Rough figures, taken from calculations and perturbed at random.

At the approximate r²SCAN+rVV10 with HSE06 band edges level, the conduction band discontinuity ΔEc (positive if higher in SrBi2O4) for the SrBi2O4 (100)/magnesium oxide (100) interface is about -2.50 eV.
With the approximate HSE06 functional, the E(-2/-1) - E_VBM for B_{C}-B_{C} in diamond (C) works out to about 2.8 eV.
For the monolayer tin monosulfide/PtTe interface, the energy per unit area to separate the interface into unrelaxed slabs at the approximate r²SCAN+rVV10 level of theory is about 0.50 J m-2.
What does approximate r²SCAN give for the segregation energy from bulk Ge of Tl substituting for Ge or Si at the Ge/Si(111) heterointerface (1.95×10¹⁴ per cm²)? -0.02 eV.
Approximate HSE06 predicts the E(-1/0) - E_VBM for F_{i}-Fe_{Ga} in GaN (remark: Fe_Ga–F_i can rearrange into a lower defect) to be 0.8 eV.
Approximate HSE06 puts the E_CBM - E(-2/0) for Cd_{In}-Be_{In} in InP (remark: the host may rearrange around Be_In–Cd_In(0)) at 0.79 eV.
